Machine-learning estimates, not calculations

trigonal La2O3(0001)/tetragonal Cu2ZnGeSe4(101) by estimated r2SCAN+rVV10 => work per unit area to separate the interface into two free surfaces 0.83 J/m²